Predictions of a model fitted to DFT for possibly hypothetical materials.

[ML-r2SCAN] InGaAs2(110) with a CrSi overlayer: specific interface energy γ_i = 1.7 J/m2
[ML-r2SCAN] CoIr [P-6m2]: α_V/3 at room temperature = 10 10⁻⁶/K
[ML-r2SCAN] Ca4GeTi3Si4O20 [P-1], (110) surface: valence band maximum below the vacuum level = 6.9 eV
[ML-HSE06 + spin-orbit coupling] In0.5Ga0.5As0.75P0.25/GaAs0.125Sb0.875 on MgS0.625Se0.375(110) (remark: this method failed a lab check): valence-band offset (In0.5Ga0.5As0.75P0.25 minus GaAs0.125Sb0.875) = -0.9 eV
[ML-r2SCAN] Mg14NbZn [P-6m2], (10-11) surface: specific surface energy = 0.8 J/m2
[ML-r2SCAN with HSE06 band edges] Mo3S4 on Ge(111) (remark: this method failed a lab check): n-type Schottky barrier = 0.5 eV
[ML-r2SCAN] SrTh4Zn4Au4 [Amm2]: intraband plasma frequency = 2.9 eV
[ML-r2SCAN+rVV10] SiS2(010)/CoAsS(010) (remark: this method failed a lab check): interface separation energy = 0.3 J/m2
[ML-r2SCAN+rVV10] amorphous Sb31Ge28Si41 (remark: a learned potential made the glass): energy of formation = 0.2 eV/atom
[ML-r2SCAN+rVV10] (100)-oriented La3ONTe2 surface [Pnma]: valence band maximum below the vacuum level = 4.5 eV
[ML-r2SCAN+U+rVV10] LiWCl6 [P1], for T = 300 K: κ_L (isotopically pure) = 1.1 W m⁻¹ K⁻¹
[ML-r2SCAN] platinum [Fm-3m], Ga in dilute solid solution: enthalpy of solution from the pure element = -1.8 eV
[ML-r2SCAN+rVV10] Cr3C(010)/NbTe2(20-1) (remark: this method failed a lab check): interface separation energy = 2.6 J/m2
[ML-r2SCAN+rVV10] Y3Te2 [C2/m]: enthalpy of formation = -1.2 eV/atom
[ML-r2SCAN+rVV10] BaCa3Rh [I4mm]: estimated band gap = 0.0 eV
[ML-r2SCAN+rVV10] Cr3Re4O23 [P21/m]: α_V/3 at room temperature = 19 10⁻⁶/K